Neural-network predictions (not calculations).

In0.4375Ga0.5625As0.9375Sb0.0625/In0.5625Al0.4375As0.625P0.375 on Al0.625Ga0.375Sb(001) / ML-HSE06 + SOC (remark: this method failed a lab check) / ΔE_c (In0.5625Al0.4375As0.625P0.375 relative to In0.4375Ga0.5625As0.9375Sb0.0625) 0.63 eV
Ba2CeThP4 [P2/m] / ML-r²SCAN / ion-clamped dielectric constant (r²SCAN) 13.5
Cu3Au(111) on ScN(001) / ML-r2SCAN+rVV10 with HSE06 band edges / Φ_Bn -0.09 eV
AuCu3-type TmIn3(111) grown on cubic FeCo(110) / ML-r2SCAN+rVV10 (remark: this method failed a lab check) / work of separation (WoS) 2.82 J/m²
Ga15N16Re [I-43m] / ML-r²SCAN / low-frequency dielectric constant 12.2
CaNi9Y2(0001) surface [R-3m] / ML-r²SCAN / E_vac − E_F 2.86 eV
amorphous Sb52Sr45Y3 oxide / ML-r²SCAN (remark: a learned potential made the glass) / energy of formation -2.43 eV per atom
Ag2O4SiZn(110) surface [I-4], from the bulk band edges / ML-HSE06 / ionization potential (IP) 7.02 eV
Hg3O8V2 [P63mc] / ML-r²SCAN / elastic shear modulus 15.8 GPa
LiNbNiO4(110) surface [P4322], from the bulk band edges / ML-r²SCAN / ionization potential (IP) 6.10 eV
Ca3Al2Si2 [Immm] / ML-r²SCAN / intrinsic resistivity at 300 K 44.9 μΩ·cm
ErGe2Rh2(301) surface [I4/mmm] / ML-RPBE / RPBE adsorption energy of CO -1.43 eV
Pd(111) on Ta3N5(011) / ML-r2SCAN+rVV10 (remark: this method failed a lab check) / interfacial cleavage energy 1.93 J/m²
F5PdSb [C2/c] / an ML model of an optimally tuned hybrid with spin-orbit coupling / estimated band gap E_g 4.09 eV
Te0.58Ge0.34Se0.08 glass / ML-r2SCAN+D3 (remark: a learned potential made the glass) / estimated electronic gap not counting tail states 0.95 eV
CdS0.0625Te0.9375/HgSe heterojunction grown on CdTe(001) / ML-HSE06 + SOC (remark: this method failed a lab check) / ΔE_c (HgSe relative to CdS0.0625Te0.9375) -1.37 eV